These calculated values have been blurred a little, so none is exact

Formula, Space group, System, Method, Remark, Result
β-Ga2O3, -, complex of the Ga monovacancy and Ca on the Ga sublattice at nearest-neighbour separation, approximate HSE06, Ca_Ga–v_Ga(-3) may not be converged; Ca_Ga–v_Ga can rearrange into a lower defect; the host may rearrange around v_Ga(-2); v_Ga can rearrange into a lower defect, energy released by the reaction Ca_Ga(-1) + v_Ga(-2) → Ca_Ga–v_Ga(-3) -0.17 eV
monoclinic HfO2, -, Ca occupying one Hf site in the first coordination shell of the Ba-on-Hf substitution, approximate HSE06, the host may rearrange around Ba_Hf–Ca_Hf(0); the host may rearrange around Ba_Hf(0); the host may rearrange around Ca_Hf(0), E_B (neutral) 2.22 eV
alpha-Al2O3, -, O at an interstitial site adjacent to a single Y atom replacing Al, approximate HSE06, -, binding energy (positive if they attract) (Y_Al(+1) + O_i(+1) → Y_Al–O_i(+2)) 0.1 eV
diamond cubic Si, Fd-3m, "complex of substitutional Se on the Si sublattice and an extra, interstitial Ni atom", approximate HSE06, -, binding energy associated with Se_Si(+1) + Ni_i(0) → Se_Si–Ni_i(+1) -0.13 eV
monoclinic ZrO2, -, Sc on Zr's site next to Ti on Zr's site, approximate HSE06, -, charge-neutral pair binding energy 0.18 eV
zinc-blende GaP, F-43m, nearest-neighbour configuration of Mg substituting for Ga and Mg substituting for Ga, approximate HSE06, -, pair binding energy (Mg_Ga(-1) + Mg_Ga(-1) + h⁺ → Mg_Ga–Mg_Ga(-1)) -0.16 eV
InGaZnO4, P2/m, "fluorine interstitial beside aluminum in place of one gallium atom, an ordered alloy", approximate HSE06, Al_Ga–F_i can rearrange into a lower defect; F_i can rearrange into a lower defect, binding energy (positive if they attract) (between neutral defects) 0.19 eV
zincite (ZnO), -, nearest-neighbour configuration of the O monovacancy and the O monovacancy, approximate HSE06, v_O–v_O(+4) may not be converged, binding energy (attraction positive) for v_O(+2) + v_O(+2) → v_O–v_O(+4) -1.18 eV
bixbyite Sc2O3, -, H interstitial directly beside N occupying one O site, approximate HSE06, N_O–H_i(+5) may not be converged, energy gain upon N_O(+4) + H_i(+1) → N_O–H_i(+5) -0.85 eV
wurtzite AlN, -, complex of sulfur in place of one nitrogen atom and a V_Al vacancy, approximate HSE06, S_N–v_Al can rearrange into a lower defect; v_Al can rearrange into a lower defect, binding energy with the Fermi level at the valence band's top 0.7 eV
wurtzite GaN, -, substitutional In on the Ga site next to the Ga vacancy, approximate HSE06, In_Ga–v_Ga can rearrange into a lower defect, binding energy (attraction positive) for In_Ga(0) + v_Ga(-2) → In_Ga–v_Ga(-2) 0.15 eV
fluorite CaF2, -, vacancy of F next to interstitial H, approximate HSE06, -, binding energy (positive if they attract) (v_F(+1) + H_i(+1) → v_F–H_i(+2)) -0.26 eV
4H-SiC, -, O_C-F_i complex, approximate HSE06, -, binding energy evaluated at the conduction band's bottom 1.31 eV
α-quartz SiO2, -, Sn_Si-F_i pair, approximate HSE06, Sn_Si–F_i can rearrange into a lower defect; F_i can rearrange into a lower defect, fixed-charge binding energy (q = 0) 0.31 eV
"SiGe, ordered as zinc blende (the real alloy is random)", -, P atom occupying a Si site beside As in place of one Si atom, approximate HSE06, As_Si–P_Si(+1) can rearrange into a lower defect; As_Si–P_Si can rearrange into a lower defect; P_Si(+1) can rearrange into a lower defect, binding energy (positive if they attract) (As_Si(+1) + P_Si(+1) + e⁻ → As_Si–P_Si(+1)) -0.01 eV
"Hf0.5Zr0.5O2 in hafnia's polar orthorhombic form, with Hf and Zr in alternate (001) planes", -, nearest-neighbour configuration of H at an interstitial site and a vacancy left by a missing Hf atom, approximate HSE06, the host may rearrange around v_Hf–H_i(0); the host may rearrange around v_Hf(-1); v_Hf can rearrange into a lower defect, binding energy (positive if they attract) (v_Hf(-1) + H_i(+1) → v_Hf–H_i(0)) 0.95 eV